These calculated values have been blurred a little, so none is exact

approximate HSE06 run on polar orthorhombic HfO2, nearest-neighbor pair of Y at a Hf site and Y at a Hf site finished: complex binding energy for total charge 0 = 0.21 eV
approximate HSE06 run on 4H-SiC, As at a site normally held by Si next to S at a site normally held by C finished: complex binding energy, As_Si(+1) + S_C(+2) → As_Si–S_C(+3) = -1.82 eV